Estimated by a model fitted to DFT

Compound; Space group; Case; Functional; Remark; Result
indium gallium zinc oxide InGaZnO₄; P2/m; Mg–W complex (Mg_Ga–W_Ga), ordered mixed crystal; surrogate HSE06; -; E_bind (isolated defects minus complex) for Mg_Ga′ + W_Ga••• → (Mg_Ga–W_Ga)•• 1.18 eV
beta-Si₃N₄; -; Te–vacancy complex (Te_N–V_Si); surrogate HSE06; -; E_bind (isolated defects minus complex) for Te_N• + V_Si′′′ → (Te_N–V_Si)′′ 5.06 eV
diamond cubic Si; -; C–Li complex (Cᵢ–Liᵢ); estimated HSE06; -; E_bind (isolated defects minus complex) for Cᵢ′ + Liᵢ• + e⁻ → (Cᵢ–Liᵢ)′ 1.3 eV
wurtzite GaN; P6₃mc; Ge–Ta complex (Ge_Ga–Ta_Ga); ML-predicted HSE06; -; E_bind (isolated defects minus complex) for Ge_Ga• + Ta_Ga•• → (Ge_Ga–Ta_Ga)••• -0.88 eV
ferroelectric orthorhombic HfO₂; -; Re–C complex (Re_Hf–Cᵢ); surrogate HSE06; shallow levels aren't counted; (5-/7-) level relative to the valence band maximum 5.83 eV
rhombohedral LiTaO₃; -; Ni diffusing interstitially, 3+ charge state; ML-r²SCAN; -; migration barrier 1.86 eV
beta-Ga2O3; C2/m; Mo on Ga's site next to Mo on Ga's site; estimated HSE06; shallow levels aren't counted; (1+/0) level relative to the valence band maximum 3.07 eV
bixbyite In₂O₃; Ia3̄; Ag–Na complex (Ag_In–Naᵢ); surrogate HSE06; -; E_bind (isolated defects minus complex) for Ag_In′ + Naᵢ• → (Ag_In–Naᵢ)× 0.76 eV
α-quartz SiO2; P3221; Ga on Si's site next to Nb on Si's site; ML-HSE06; -; E_bind (isolated defects minus complex) for neutral defects 4.38 eV
tetragonal SrTiO3; I4/mcm; F on O's site next to W on Sr's site; ML-estimated HSE06; -; E_bind (isolated defects minus complex) for F_O• + W_Sr•• → (F_O–W_Sr)••• 0.01 eV
baddeleyite (ZrO₂); -; B–I complex (B_Zr–I_O); ML-estimated HSE06; shallow levels aren't counted; (0/2-) level relative to the valence band maximum 4.77 eV
alpha-Al₂O₃; -; P–Si complex (P_O–Si_Al); ML-predicted HSE06; -; E_bind (isolated defects minus complex) for P_O× + Si_Al• → (P_O–Si_Al)• 0.6 eV
CaF2; Fm-3m; Ta migration by the vacancy mechanism, fluorite-type, on Ca's site, paired with a vacancy of Ca, charge +1; ML-predicted HSE06; -; migration barrier 3.01 eV
2H-WS2; P63/mmc; Al on W's site next to interstitial F; ML-estimated HSE06; -; E_bind (isolated defects minus complex) for Al_W′′′ + Fᵢ′ → (Al_W–Fᵢ)′′′′ -1.2 eV
4H-SiC; -; Ag–Sc complex (Ag_C–Sc_C); ML-HSE06; shallow levels aren't counted; (0/1-) level relative to the valence band maximum 1.62 eV
ordered Hf₀.₅Zr₀.₅O₂; Pc; F–Mg complex (F_O–Mg_Zr), ordered mixed crystal; estimated HSE06; shallow levels aren't counted; (1-/3-) level relative to the valence band maximum 5.56 eV
w-AlN; -; C–N complex (C_N–N_Al); surrogate HSE06; -; E_bind (isolated defects minus complex) for C_N′ + N_Al• → (C_N–N_Al)× 2.96 eV
ordered zincblende Si₀.₅Ge₀.₅; -; Ni diffusing interstitially, 2+ charge state; ML-predicted r²SCAN; -; migration barrier 0.6 eV
zincblende BN; -; Cr–H complex (Crᵢ–Hᵢ); ML-HSE06; -; E_bind (isolated defects minus complex) for Crᵢ• + Hᵢ× → (Crᵢ–Hᵢ)• 2.33 eV
anatase TiO₂; I4₁/amd; In–Li complex (In_Ti–Li_Ti); ML-HSE06; shallow levels aren't counted; (2-/4-) level relative to the valence band maximum 1.69 eV
rocksalt MgO; -; As–Ca complex (As_Mg–Ca_Mg); surrogate HSE06; -; E_bind (isolated defects minus complex) for Fermi level in the middle of the gap 0.2 eV
romarchite (SnO); -; vacancy–C complex (V_O–Cᵢ); ML-predicted HSE06; -; E_bind (isolated defects minus complex) for Fermi level at the conduction band minimum 1.43 eV
Sc2O3; Ia-3; F migration by the interstitial mechanism, bixbyite, charge +1; surrogate r²SCAN; -; migration barrier 2.19 eV
rhombohedral LaAlO₃; R3̄c; Y–La complex (Y_Al–Laᵢ); ML-estimated HSE06; -; E_bind (isolated defects minus complex) for neutral defects 0.52 eV